The ML-estimated elastic constant C44 of Fe0.08Ni0.92, for what it's worth, is 140 gigapascals. We note that NiAg3 has an ML-estimated C44 of 94 GPa.